Rough figures, taken from calculations and perturbed at random

## Y2O3 [Ia-3], La migration by the interstitial mechanism, bixbyite, charge +3
approximate DFT (r2SCAN) results
three-dimensional migration energy: 1.94 eV

## α-alumina [R-3c], complex of a Ca-on-Al substitution and a H interstitial
approximate hybrid DFT (HSE06) results
binding energy Eb for (Ca(Al)–H(i)) (q = +2) formed from Ca(Al) (q = +1) + H(i) (q = +1) (energy released on pairing): 0.07 eV

## cubic indium oxide, complex of a Sn-on-In substitution and a H interstitial
approximate hybrid DFT (HSE06) results
binding energy Eb for neutral defects (energy released on pairing): -0.21 eV

## zinc-blende ZnSe [F-43m], Zn vacancy defect
approximate hybrid DFT (HSE06) results
(-/2-) defect level above the top of the valence band: 0.62 eV

## α-quartz SiO2 [P3221], As on Si's site next to F on O's site
approximate hybrid DFT (HSE06) results
(0/2-) defect level above the top of the valence band: 6.84 eV

## calcium fluoride [Fm-3m], He(i) migration, fluorite-type, neutral
approximate DFT (r2SCAN) results
three-dimensional migration energy: 2.01 eV

## nickel [Fm-3m], vacancy-assisted diffusion of substitutional Nb on Ni sites, fcc
approximate DFT (r2SCAN) results
three-dimensional migration energy: 0.82 eV

## cubic indium phosphide [F-43m], complex of an O-on-P substitution and a Se-on-P substitution
approximate hybrid DFT (HSE06) results
remark: the host may rearrange around O_P–Se_P(0)
(2+/0) defect level below the bottom of the conduction band: 0.47 eV

## zircon-type hafnium silicate, complex of a B-on-Si substitution and an O vacancy defect
approximate hybrid DFT (HSE06) results
remark: B_Si–v_O(-4) has rearranged away from the named sites; some electrons of B_Si–v_O(-4) may be the host's own; B_Si–v_O(-4) may not be converged
(-/4-) defect level below the bottom of the conduction band: 0.22 eV

## polar orthorhombic hafnium oxide [Pca21], N-on-O substitution
approximate hybrid DFT (HSE06) results
remark: the host may rearrange around N_O(+7); N_O(+7) may not be converged; the host may rearrange around N_O(+5); N_O(+5) may not be converged
(7+/5+) defect level above the top of the valence band: 0.76 eV

## wurtzite gallium nitride [P63mc], complex of the N self-interstitial and the N self-interstitial
approximate hybrid DFT (HSE06) results
binding energy Eb for neutral defects (energy released on pairing): 2.05 eV

## IGZO [P2/m], complex of a W-on-In substitution and a H interstitial, ordered alloy phase
approximate hybrid DFT (HSE06) results
binding energy Eb for (W(In)–H(i)) (q = +3) formed from W(In) (q = +2) + H(i) (q = +1) (energy released on pairing): -0.07 eV

## diamond-cubic germanium, complex of substitutional As and a single vacancy
approximate hybrid DFT (HSE06) results
binding energy Eb for neutral defects (energy released on pairing): 1.27 eV

## β-gallium oxide, complex of a Ge-on-Ga substitution and an O vacancy defect
approximate hybrid DFT (HSE06) results
remark: Ge_Ga–v_O(+3) has rearranged away from the named sites
binding energy Eb for (Ge(Ga)–Vac(O)) (q = +3) formed from Ge(Ga) (q = +1) + Vac(O) (q = +2) (energy released on pairing): -0.59 eV

## 4H-silicon carbide, complex of a Ga-on-Si substitution and a Sc-on-Si substitution
approximate hybrid DFT (HSE06) results
(-/2-) defect level above the top of the valence band: 1.34 eV

## 2H-tungsten diselenide, complex of a Nb-on-W substitution and a W vacancy defect
approximate hybrid DFT (HSE06) results
remark: at or just beyond a band edge in HSE06
(+/0) defect level above the top of the valence band: -0.26 eV